1. Ni5 Rh3 in No. 65: ML-r²SCAN heat of formation 0.0 eV per atom
2. Rh (001)/BaO-terminated cubic perovskite-structured BaTiO3 (001) interface: ML-r2SCAN+rVV10 (remark: this method failed a lab check) reversible work per unit area to separate the interface into two free surfaces 1.0 J m-2
3. (001) Al1 C1 La1 surface in No. 63: ML-r²SCAN WF 3.0 eV
4. Al2 Co1 Fe3 Hf2 Pd13 in No. 123: ML-r²SCAN Drude plasma frequency 3.0 eV
5. K0.5Na0.5TaO3/SrZrO3 heterojunction grown on BiScO3(001): an ML model of a dielectric-dependent hybrid+SOC (remark: this method failed a lab check) conduction band offset ΔE_c (positive if lower in K0.5Na0.5TaO3) 1.7 eV
6. Ba1 Be7 Sb9 Sn1 in No. 127: ML-r2SCAN+rVV10 G 27 GPa
7. C4F14ZnN2O10As2 in P21: ML-r2SCAN+rVV10 G 8 GPa
8. 1L-MoSSe (Se side down)/RhTe2 interface: ML-r2SCAN+rVV10 W_ad (unrelaxed) 0.3 J m-2